Estimates for ideal, clean interfaces

Pt2Ge3(100)/Bi2O2Te(103) interface / ML-predicted r²SCAN+rVV10 (remark: this method failed a lab check: work of separation) / work of separation: 1.44 J/m²